Values estimated by a neural network for materials that may not exist (not first-principles results).

[ML-r²SCAN] Ba5Sr5As2Se7 (#12), neutral selenium-site vacancy, Se-rich: formation energy E_f = 5.01 eV
[ML-r²SCAN+rVV10] Fr2Rb6PRhS8 (#115), neutral francium-site vacancy, Fr-rich: formation energy E_f = 2.63 eV
[ML-r²SCAN+rVV10] Sb4AsRb7 (P-3m1), neutral Rb vacancy, Rb-rich: formation energy E_f = 1.61 eV
[ML-r²SCAN] C5H10N2O5 (C2/c), neutral H vacancy, H-rich: formation energy E_f = 2.18 eV
[ML-r²SCAN] Sc3CrAl3Ge2 (P-62m), neutral Sc vacancy, Sc-rich: formation energy E_f = 2.90 eV
[ML-r²SCAN+rVV10] LaCsSe2 (#10), neutral cesium-site vacancy, Cs-rich: formation energy E_f = 3.71 eV
[ML-r²SCAN] zircon-type titanium orthosilicate, neutral titanium-site vacancy, Ti-rich: formation energy E_f = 15.62 eV
[ML-r²SCAN] LaSc2Co (#123), neutral scandium-site vacancy, Sc-rich: formation energy E_f = 2.03 eV
[ML-r²SCAN] nickel trialuminide (#63), neutral nickel-site vacancy, Ni-rich: formation energy E_f = 2.19 eV
[ML-r²SCAN] PdRh2S4 (#227), neutral rhodium-site vacancy, Rh-rich: formation energy E_f = 2.78 eV
[ML-r²SCAN] CaTi4N6 (#12), neutral nitrogen-site vacancy, N-rich: formation energy E_f = 1.74 eV
[ML-r²SCAN] PrRh2B2C (#139), neutral carbon-site vacancy, C-rich: formation energy E_f = 0.44 eV
[ML-r²SCAN] La4NiTe3 (#65), neutral tellurium-site vacancy, Te-rich: formation energy E_f = 4.19 eV
[ML-r²SCAN] CaAg2WS4 (#28), neutral sulfur-site vacancy, S-rich: formation energy E_f = 2.59 eV
[ML-r²SCAN+U+rVV10] CrCl5 (#57), neutral chromium-site vacancy, Cr-rich: formation energy E_f = 7.36 eV
[ML-r²SCAN] ZrIr6Ge6 (#191), neutral germanium-site vacancy, Ge-rich: formation energy E_f = 0.75 eV